Surrogate-model predictions

- Ru7B3(10-10) grown on Ag(100): ML-estimated r2SCAN+rVV10 work of separation W_sep 2.85 J m-2
- TaMoN(001) grown on Mo3B2(100): ML-estimated r2SCAN+rVV10 work of separation W_sep 3.62 J m-2
- Pnma TiSi(210) on Fm-3m GdSb(100): ML-estimated r2SCAN+rVV10 work of separation W_sep 1.63 J m-2
- AuSn4(110) grown on MgBr2(0001): ML-estimated r2SCAN+rVV10 (remark: this method failed a lab check: work of separation) work of separation W_sep 0.19 J m-2
- Ta3S2(010) grown on Ag2BaSnSe4(010): ML-estimated r2SCAN+rVV10 (remark: this method failed a lab check: work of separation) work of separation W_sep 0.27 J m-2
- Co(0001) on top of MoB(110): ML-estimated r2SCAN+rVV10 (remark: this method has passed no lab check, and failed one on pairs that react) work of separation W_sep 4.13 J m-2
- Al(111) on top of Li2SiO3(100): ML-estimated r2SCAN+rVV10 (remark: this method failed a lab check: a work of adhesion's change between two substrates) work of separation W_sep 0.47 J m-2
- P-3m1 Nd2O3(01-11) on P43212 ZnP2(001): ML-estimated r2SCAN+rVV10 work of separation W_sep 0.8 J m-2
- CuS2(100) grown on NbAu2(11-20): ML-estimated r2SCAN+rVV10 work of separation W_sep 2.26 J m-2
- Zr5Al3C(10-10) grown on HfB2(0001): ML-estimated r2SCAN+rVV10 work of separation W_sep 5.15 J m-2
- YB2(10-11) grown on Bi2O2Se(103): ML-estimated r2SCAN+rVV10 (remark: this method failed a lab check: work of separation) work of separation W_sep 2.2 J m-2
- Pna21 BiInO3(010) on Pn-3m Cu2O(110): ML-estimated r2SCAN+rVV10 work of separation W_sep 1.49 J m-2